Rough figures, taken from calculations and perturbed at random

Within approximate HSE06, the 1NN complex of one Be atom in an interstitial position with one Mg atom in place of a host Ga atom in wurtzite GaN is found to have an energy released by the reaction Mg_Ga(-1) + Be_i(+2) → Mg_Ga–Be_i(+1) of 1.37 eV. Sc on Mg's site next to Ti on Mg's site in rock-salt MgO was studied in approximate HSE06, where its binding energy of the pair in charge state 0 equals 1.09 eV. Within approximate HSE06, the N_P-O_P complex in zinc-blende InP is found to have a binding energy (positive if they attract) (between neutral defects) of 0.11 eV. Interstitial Li and a single Zr atom replacing Hf on neighbouring sites in monoclinic HfO2 was studied in approximate HSE06, where its binding energy associated with Zr_Hf(0) + Li_i(+1) → Zr_Hf–Li_i(+1) equals 0.17 eV. Cl replacing a C atom paired with P on the Si site in 4H-SiC was studied in approximate HSE06, where its binding energy (positive if they attract) (Cl_C(+2) + P_Si(+1) → Cl_C–P_Si(+3)) equals -0.1 eV. The nearest-neighbour pair of the P-on-Ge substitution and P substituting for Ge in zinc-blende SiGe (an ordered alloy) was studied in approximate HSE06 (remark: P_Ge–P_Ge(0) can rearrange into a lower defect; P_Ge–P_Ge can rearrange into a lower defect), where its pair binding energy for a Fermi level at the conduction band's bottom equals 0.01 eV. Fluorine in place of one oxygen atom next to a lanthanum vacancy in rhombohedral LaAlO3 (space group R-3c) was studied in approximate HSE06, where its binding energy (positive if they attract) (between neutral defects) equals 5.37 eV. The nearest-neighbour pair of La on the Zr sublattice and the Ta-on-Hf substitution in HfZrO4 (space group Pc) (an ordered alloy) was studied in approximate HSE06, where its charge-conserving binding energy for La_Zr(-1) + Ta_Hf(+1) → La_Zr–Ta_Hf(0) equals 0.52 eV. A nearest-neighbor pair of Zn at a Ga site and Al replacing a Ga atom in β-Ga2O3 was studied in approximate HSE06, where its pair binding energy at total charge +1 equals 0.19 eV. Within approximate HSE06, the nearest-neighbour pair of La occupying one Al site and substitutional Ca on the Al site in alpha-Al2O3 (space group R-3c) is found to have a charge-neutral pair binding energy of 1.2 eV. Fluorine at an oxygen site paired with a germanium vacancy in rutile GeO2 (space group P42/mnm) was studied in approximate HSE06 (remark: the host may rearrange around F_O–v_Ge(0); F_O–v_Ge can rearrange into a lower defect; the host may rearrange around v_Ge(-1); v_Ge can rearrange into a lower defect), where its fixed-charge binding energy (q = 0) equals 2.14 eV. Within approximate HSE06, the Al_Y-F_O complex in bixbyite Y2O3 is found to have a binding energy (positive if they attract) (Al_Y(0) + F_O(-1) → Al_Y–F_O(-1)) of 0.62 eV. Si at a site normally held by As with one Si atom in place of a host As atom as its nearest neighbour in zinc-blende GaAs was studied in approximate HSE06, where its association energy for Si_As(-1) + Si_As(-1) → Si_As–Si_As(-2) equals -0.26 eV. The Ge_Si-S_O complex in quartz (SiO2) (space group P3221) was studied in approximate HSE06, where its fixed-charge binding energy for Ge_Si(-1) + S_O(0) → Ge_Si–S_O(-1) equals 0.57 eV. Mg at a site normally held by Zn next to a vacancy on the Zn sublattice in wurtzite ZnO was studied in approximate HSE06, where its binding energy (positive if they attract) (Mg_Zn(0) + v_Zn(-1) → Mg_Zn–v_Zn(-1)) equals 0.06 eV. Within approximate HSE06, one N atom in place of a host O atom adjacent to Zr substituting for Sc in bixbyite Sc2O3 is found to have a pair binding energy at total charge 0 of 0.67 eV.